* trigonal Sr₆PdPt₂ in P3̄1m: ML-DFT-r2SCAN plasma frequency ωp 2.29 eV
* Fe5NiPd2 in Pbam: ML-DFT-r2SCAN plasma frequency ωp 5.80 eV